At the ML-r2SCAN+rVV10 level, Bi(0001) on LiTaO3(11−20) (lithium niobate structure) (remark: this method failed a lab check) shows a work of separation of 0.35 J m⁻².
According to ML-r2SCAN+rVV10, the interface between titanium aluminide (101) and cadmium fluoride (111) (fluorite type) (remark: this method failed a lab check) has a work of separation of 1.57 J m⁻².
At the ML-r2SCAN+rVV10 level, the interface between iridium(111) and B-terminated zirconium diboride (0001) (aluminium diboride type) (remark: this method failed a lab check) shows a work of separation of 5.02 J m⁻².
According to ML-r2SCAN+rVV10, the interface between sodium(110) and Ti-terminated titanium diboride (0001) (aluminium diboride type) (remark: this method failed a lab check) has a work of separation of 1.44 J m⁻².
At the ML-r2SCAN+rVV10 level, the interface between iridium(111) and zirconium nitride (110) (rock salt type) (remark: this method failed a lab check) shows a work of separation of 4.14 J m⁻².
At the ML-r2SCAN+rVV10 level, the interface between platinum(001) and cobalt monosilicide (110) (FeSi type) (remark: this method failed a lab check) shows a work of separation of 4.27 J m⁻².
At the ML-r2SCAN+rVV10 level, the interface between rhodium(111) and zirconium carbide (110) (rock salt type) (remark: this method failed a lab check) shows a work of separation of 4.88 J m⁻².
According to ML-r2SCAN+rVV10, the interface between palladium(111) and silicon carbide (10−10) (4H structure) (remark: this method failed a lab check) has a work of separation of 3.59 J m⁻².
At the ML-r2SCAN+rVV10 level, the interface between CuZn(110) and bismuth oxychloride (001) (matlockite type) (remark: this method failed a lab check) shows a work of separation of 0.34 J m⁻².
According to ML-r2SCAN+rVV10, the interface between CuPd(110) and BaO-terminated barium titanate (001) (cubic perovskite type) (remark: this method failed a lab check) has a work of separation of 0.82 J m⁻².
According to ML-r2SCAN+rVV10, the interface between osmium(0001) and osmium diboride (110) (ruthenium diboride type) (remark: this method failed a lab check) has a work of separation of 4.71 J m⁻².
According to ML-r2SCAN+rVV10, the interface between calcium(001) and palladium silicide (10−11) (Fe2P type) (remark: this method failed a lab check) has a work of separation of 2.25 J m⁻².
At the ML-r2SCAN+rVV10 level, the interface between scandium trialuminide (111) and yttrium orthoaluminate (010) (orthorhombic perovskite type) (remark: this method failed a lab check) shows a work of separation of 2.18 J m⁻².
At the ML-r2SCAN+rVV10 level, the interface between osmium(0001) and vanadium carbide (110) (rock salt type) (remark: this method failed a lab check) shows a work of separation of 5.49 J m⁻².
According to ML-r2SCAN+rVV10, the interface between gold(111) and tantalum carbide (110) (rock salt type) (remark: this method failed a lab check) has a work of separation of 3.04 J m⁻².
According to ML-r2SCAN+rVV10, the interface between magnesium(0001) and aluminum nitride (11−20) (wurtzite type) (remark: this method failed a lab check) has a work of separation of 1.25 J m⁻².